Approximate values: calculated results with some random noise added.

Evaluating the E(+1/0) - E_VBM for an O_{N}-Hf_{Al} pair in AlN with approximate PBE0 gives 4.62 eV.
For a Ti_{Hf} center in HfO₄Si (I4₁/amd, no. 141), we find the approximate HSE E(−1/−2) - E_VBM to be about 6.39 eV.
This section concerns an In_{Sn}-In_{Sn} pair in alpha-OSn, whose E(−1/−2) - E_VBM in approximate r²SCAN is 0.4 eV.
Note on a C_{As}-C_{As} pair in cubic AsB (F-43m, no. 216): E(0/−2) - E_VBM with approximate HSE is about 0.15 eV.
Note on Be on B's site next to a vacancy of N in BN (F-43m): E(0/−1) - E_VBM with approximate PBE0 is about 4.71 eV.
As for a Mg_{Hf}-La_{Hf} pair in m-HfO₂ (remark: the host may rearrange around La_Hf–Mg_Hf(0); the host may rearrange around La_Hf–Mg_Hf(-1)), the E(0/−1) - E_VBM with approximate HSE comes out at 1.2 eV.
In the case of a Sn_{Si}-N_{Si} pair in Si, the E(0/−1) - E_VBM from approximate r²SCAN is 0.5 eV.
Density functional theory with approximate PBE0 puts the E(0/−1) - E_VBM for a Ta_{Hf}-Sc_{Hf} pair in HfO₄Zr (Pc, no. 7, modeled as an ordered alloy) at 5.16 eV.
For C on B's site next to a vacancy of N in BN (F-43m) (remark: C_B–v_N can rearrange into a lower defect; at or just beyond a band edge in HSE06), the E(+3/+2) - E_VBM expected from approximate PBE0 is about 0.29 eV.
For Al on Hf's site next to a vacancy of O in monoclinic HfO2 (P21/c), we find the approximate r²SCAN E(+1/0) - E_VBM to be 3.46 eV.
For a Nᵢ-Nᵢ pair in 4H-CSi, the approximate HSE E(0/−2) - E_VBM is about 3.3 eV.
What does approximate r²SCAN give for the E(0/−1) - E_VBM of a Zr_{Sc}-Si_{Sc} pair in cubic O₃Sc₂ (Ia-3, no. 206)? 4.69 eV.
For a Hf_{Ga}-Ge_{Ga} pair in β-Ga₂O₃ (remark: at or just beyond a band edge in HSE06), we find the approximate r²SCAN E(+2/0) - E_VBM to be 3.22 eV.
